Surrogate-model predictions

TaN(10-10) [P-62m] on top of orthorhombic Li₂PdO₂(011) / ML-r2SCAN+rVV10 (remark: this method failed a lab check: work of separation) / work of separation (WoS): 3.1 J/m²
P63/mmc Hf(10-10) on P-3m1 TiSe2(0001) / ML-r2SCAN+rVV10 / work of separation (WoS): 2.3 J/m²
hexagonal MoC(10-10) on top of orthorhombic HfSi(210) / ML-r2SCAN+rVV10 / work of separation (WoS): 3.6 J/m²
C2/m TaSb2(001) on Pmmn Cu3Al(100) / ML-r2SCAN+rVV10 / work of separation (WoS): 2.8 J/m²
body-centered tetragonal In(101) on top of hexagonal GaN(0001)A / ML-r2SCAN+rVV10 (remark: this method failed a lab check: work of separation) / work of separation (WoS): 2.4 J/m²
I4/mmm Ba2ZnN2(001) on Pm-3m UO3(100) / ML-r2SCAN+rVV10 / work of separation (WoS): 2.6 J/m²
tetragonal TmOI(001) on top of emplectite BiCuS₂(001) / ML-r2SCAN+rVV10 / work of separation (WoS): 0.3 J/m²
hexagonal Zn(10-10) on top of half-Heusler YPtSb(110) / ML-r2SCAN+rVV10 (remark: this method failed a lab check: work of separation) / work of separation (WoS): 1.5 J/m²
hexagonal Ru(0001) on top of bcc Na(110) / ML-r2SCAN+rVV10 / work of separation (WoS): 1.6 J/m²
cubic GeTe(110) on top of γ-Sr₂GeSe₄(100) / ML-r2SCAN+rVV10 / work of separation (WoS): 0.5 J/m²
trigonal SnS₂(0001) on top of cubic Li₃Sb(111) / ML-r2SCAN+rVV10 / work of separation (WoS): 0.7 J/m²
Pt(001) on a VSi₂(0001) substrate / ML-r2SCAN+rVV10 (remark: this method has passed no lab check, and failed one on pairs that react) / interfacial cleavage energy: 5 J/m²
rhombohedral SrCN₂(11-20) on top of PbFCl-type CaHBr(001) / ML-r2SCAN+rVV10 / work of separation (WoS): 0.3 J/m²
Fd-3m PrMg2(100) on I4/mcm Ba3TiS5(001) / ML-r2SCAN+rVV10 (remark: this method failed a lab check: work of separation) / work of separation (WoS): 1 J/m²
cubic HfB₁₂(100) on top of monoclinic HfZrO₄(001) [ferroelectric hafnia (100)] / ML-r2SCAN+rVV10 (remark: this method failed a lab check: work of separation) / work of separation (WoS): 2.5 J/m²
P-3m1 Sc2C(10-10) on Pm-3m Ba3SnO(100) / ML-r2SCAN+rVV10 / work of separation (WoS): 1.8 J/m²
tetragonal Sn(101) on top of cubic Tm₂O₃(110) / ML-r2SCAN+rVV10 (remark: this method failed a lab check: work of separation) / work of separation (WoS): 1 J/m²
hexagonal Ba₄Ta₂O₉(0001) on top of rhombohedral NaScO₂(0001) / ML-r2SCAN+rVV10 / work of separation (WoS): 1.5 J/m²
anti-ThCr2Si2-type Gd₂BiO₂(001) on top of rhombohedral YOF(01-12) / ML-r2SCAN+rVV10 (remark: this method failed a lab check: work of separation) / work of separation (WoS): 1.6 J/m²
tetragonal Zr₅Te₄(110) on top of marcasite-type CuSe₂(001) / ML-r2SCAN+rVV10 / work of separation (WoS): 1.4 J/m²
hexagonal C(0001) on top of orthorhombic TlI(010) / ML-r2SCAN+rVV10 (remark: this method failed a lab check: work of separation) / work of separation (WoS): 0.3 J/m²
Ce(111) on N-ended MoN(11−20) (δ-MoN structure) / ML-r2SCAN+rVV10 (remark: this method has passed no lab check, and failed one on pairs that react) / interfacial cleavage energy: 3.5 J/m²
R-3m Ba3As2O8(0001) on Fm-3m CsF(100) / ML-r2SCAN+rVV10 / work of separation (WoS): 0.5 J/m²
fcc Au(111) on top of orthorhombic Cu₃Ge(001) / ML-r2SCAN+rVV10 / work of separation (WoS): 2.4 J/m²